# Values estimated by a neural network for real and hypothetical materials (not simulated directly)

WSi2N4 monolayer contacted by V(110) | ML-r2SCAN+rVV10 | unrelaxed work of separation W_sep: 1.09 J/m2